Within ML-r2SCAN+rVV10 with HSE06 band edges, the K₂S₃ (110)/CdSnP₂ (100) heterojunction is found to have a valence band lineup (film measured from the substrate) of -0.31 eV.
Within ML-r2SCAN+rVV10 with HSE06 band edges, the SnWO₄ (010)/t-HfO₂ (100) heterojunction is found to have a valence band lineup (film measured from the substrate) of 2.16 eV.
the Sr₃Ti₂O₇ (001)/Sr₃Sn₂O₇ (100) heterojunction was studied in ML-r2SCAN+rVV10 with HSE06 band edges, where its valence band lineup (film measured from the substrate) equals 0.51 eV.
Within ML-r2SCAN+rVV10 with HSE06 band edges, I-42m Cu2ZnGeS4(001) on Fd-3m Ge(110), fit 2 is found to have a valence band lineup (film measured from the substrate) of -0.67 eV.
Within ML-r2SCAN+rVV10 with HSE06 band edges, the Li₂PdO₂ (001)/HoN (100) heterojunction (remark: 4f levels left out) is found to have a valence band lineup (film measured from the substrate) of -1.70 eV.
the Bi₂GeO₅ (100)/ScPdSb (110) heterojunction, lattice match 2 was studied in ML-r2SCAN+rVV10 with HSE06 band edges, where its valence band lineup (film measured from the substrate) equals -3.09 eV.
Within ML-r2SCAN+rVV10 with HSE06 band edges, the InGa₃N₄ (010) [wurtzite (11-20)]/TiS₂ (0001) heterojunction is found to have a valence band lineup (film measured from the substrate) of -0.34 eV.
Within ML-r2SCAN+rVV10 with HSE06 band edges, Pmn21 Cu2ZnSiS4(010) on P-43m Cu3NbS4(110) is found to have a valence band lineup (film measured from the substrate) of -0.15 eV.